Surrogate-model predictions

Mg-site Y paired with an interstitial H atom in MgO (space group Fm-3m) was studied in surrogate HSE06 hybrid DFT, where its E_bind (positive = bound) for Y_{Mg}^{1+} + H_{i}^{1-} → (Y_{Mg}–H_{i})^{0} equals 1.06 eV.

Within ML-HSE06 hybrid DFT, Ga-site Al paired with an interstitial Cr atom in wurtzite GaN (remark: shallow levels aren't counted) is found to have a (1+/0) donor level below the conduction band of 0.43 eV.

Within ML-HSE06 hybrid DFT, Al on Hf's site next to interstitial Cu in monoclinic HfO2 (space group P21/c) is found to have an E_bind (positive = bound) for neutral pair from neutral constituents of 5.22 eV.

Within ML-predicted HSE06 hybrid DFT, Al-site Ta paired with Al-site Y in theta-Al2O3 (remark: shallow levels aren't counted) is found to have a (1-/2-) double acceptor level above the valence band of 6.36 eV.

C on Si's site next to Te on O's site in α-quartz SiO2 (space group P3221) was studied in ML-estimated HSE06 hybrid DFT, where its E_bind (positive = bound) for n-type limit, E_F = E_c equals 2.62 eV.

Be on Zn's site next to Cl on O's site in wurtzite ZnO (space group P63mc) was studied in ML-estimated HSE06 hybrid DFT, where its E_bind (positive = bound) for Be_{Zn}^{0} + Cl_{O}^{1+} → (Be_{Zn}–Cl_{O})^{1+} equals 0.41 eV.

Within estimated HSE06 hybrid DFT, Sc on Mo's site next to interstitial vanadium (V, which isn't a vacancy) in 2H-MoS2 (space group P63/mmc) is found to have an E_bind (positive = bound) for neutral pair from neutral constituents of 3.52 eV.

Ba on Sc's site next to N on O's site in cubic Sc2O3 (space group Ia-3) was studied in surrogate HSE06 hybrid DFT (remark: shallow levels aren't counted), where its (3+/1+) transition level below the conduction band equals 4.05 eV.

O-site S paired with Ga-site Sc in InGaZnO4 (space group P2/m) (ordered alloy structure) was studied in ML-predicted HSE06 hybrid DFT, where its E_bind (positive = bound) for S_{O}^{4+} + Sc_{Ga}^{0} → (S_{O}–Sc_{Ga})^{4+} equals 0.16 eV.

A substitutional P dopant paired with an interstitial Li atom in diamond-cubic Ge (space group Fd-3m) was studied in estimated HSE06 hybrid DFT, where its E_bind (positive = bound) for P_{Ge}^{1+} + Li_{i}^{1+} + 2 e⁻ → (P_{Ge}–Li_{i})^{0} equals 0.02 eV.

Sr on Ti's site next to a vacancy of O in rutile TiO2 (space group P42/mnm) was studied in ML-estimated HSE06 hybrid DFT, where its E_bind (positive = bound) for Sr_{Ti}^{2-} + Vac_{O}^{2+} → (Sr_{Ti}–Vac_{O})^{0} equals 0.62 eV.

Within ML-predicted HSE06 hybrid DFT, Al-site La paired with an interstitial Cr atom in wurtzite AlN (remark: shallow levels aren't counted) is found to have a (1+/0) donor level below the conduction band of 1.77 eV.

Within estimated HSE06 hybrid DFT, Au on C's site next to O on C's site in 4H-SiC (space group P63mc) is found to have an E_bind (positive = bound) for neutral pair from neutral constituents of 3.09 eV.

Within surrogate HSE06 hybrid DFT, Ga-site Ti paired with an interstitial Co atom in β-Ga2O3 (space group C2/m) is found to have an E_bind (positive = bound) for Ti_{Ga}^{0} + Co_{i}^{1+} → (Ti_{Ga}–Co_{i})^{1+} of 0 eV.

Si-site Na paired with N-site S in β-Si3N4 was studied in ML-HSE06 hybrid DFT, where its E_bind (positive = bound) for Na_{Si}^{2-} + S_{N}^{1+} → (Na_{Si}–S_{N})^{1-} equals 2.35 eV.

N on O's site next to Si on O's site in monoclinic ZrO2 (space group P21/c) was studied in ML-estimated HSE06 hybrid DFT (remark: shallow levels aren't counted), where its (1+/1-) transition level below the conduction band equals 1.76 eV.

Within surrogate HSE06 hybrid DFT, a substitutional Pt dopant paired with an interstitial Cu atom in diamond cubic Si is found to have an E_bind (positive = bound) for neutral pair from neutral constituents of 1.04 eV.

Zn-site Sr paired with an interstitial Be atom in cubic ZnS was studied in estimated HSE06 hybrid DFT, where its E_bind (positive = bound) for p-type limit, E_F = E_v equals 0.29 eV.

N-site Se paired with an interstitial Li atom in h-BN was studied in ML-predicted HSE06 hybrid DFT (remark: shallow levels aren't counted), where its (2+/1+) double donor level above the valence band equals 3.18 eV.

Se_{i} diffusion in LiTaO3 (space group R3c) (rhombohedral, q=0) was studied in ML-r2SCAN meta-GGA, where its migration barrier equals 0.78 eV.

Be-site C paired with Be-site Ca in bromellite (BeO) was studied in ML-predicted HSE06 hybrid DFT (remark: shallow levels aren't counted), where its (4-/6-) transition level above the valence band equals 9.33 eV.

Si-site Nb paired with Si-site P in ZrSiO4 (space group I41/amd) was studied in surrogate HSE06 hybrid DFT, where its E_bind (positive = bound) for Nb_{Si}^{1-} + P_{Si}^{1+} → (Nb_{Si}–P_{Si})^{0} equals 0.58 eV.

O-site C paired with O-site N in cuprite (Cu2O) was studied in estimated HSE06 hybrid DFT, where its E_bind (positive = bound) for C_{O}^{0} + N_{O}^{0} → (C_{O}–N_{O})^{0} equals 0.79 eV.

Co_{i} diffusion in YF3 (space group Pnma) (orthorhombic, q=0) was studied in ML-predicted HSE06 hybrid DFT, where its migration barrier equals 0.74 eV.